Machine-learning estimates, not calculations

We ran ML-r²SCAN+rVV10 on monoclinic ZnWO4(010) on a tetragonal BiOF(001) substrate and found that its work of separation is 0.54 J/m2.
We ran ML-r²SCAN+rVV10 on Pb(001) on LiTaO3(11−20) (lithium niobate structure) (remark: this method failed a lab check: a work of adhesion's change between two substrates) and found that its work of separation is 0.45 J/m2.
We ran ML-r²SCAN+rVV10 on rutile IrO2(100) on a TiSi2(001) (Cmcm) substrate and found that its work of separation is 4.16 J/m2.
When SiO2(100) (P41212) on a monoclinic TiS3(10-1) substrate is calculated with ML-r²SCAN+rVV10, the work of separation is 1.32 J/m2.
When Pm-3m YbHg(111) on Pm-3m Pd3Sn(111) is calculated with ML-r²SCAN+rVV10, the work of separation is 2.27 J/m2.
We ran ML-r²SCAN+rVV10 on hexagonal TaSi2(10-11) on a rhombohedral IrF3(01-12) substrate (remark: this method failed a lab check: work of separation) and found that its work of separation is 2.33 J/m2.
When hexagonal NbN(10-10) on a scheelite CaWO4(101) substrate is calculated with ML-r²SCAN+rVV10 (remark: this method failed a lab check: work of separation), the work of separation is 0.68 J/m2.
When the Ni(111)–TaC(001) interface is calculated with ML-r²SCAN+rVV10 (remark: this method has passed no lab check, and failed one on pairs that react), the work of separation is 3.27 J/m2.
We ran ML-r²SCAN+rVV10 on the Ce(111)–LaPO4(010) interface (remark: this method failed a lab check: a work of adhesion's change between two substrates) and found that its work of separation is 0.99 J/m2.
We ran ML-r²SCAN+rVV10 on fcc Ag(111) on a trigonal IrGe4(10-10) substrate and found that its work of separation is 1.66 J/m2.
We ran ML-r²SCAN+rVV10 on P42/mnm CoGa3(111) on P63/mmc Mo2GaC(0001) and found that its work of separation is 4.16 J/m2.
We ran ML-r²SCAN+rVV10 on C2/m CuAl(001) on I4/mmm Rb2HgO2(001) (remark: this method failed a lab check: work of separation) and found that its work of separation is 0.43 J/m2.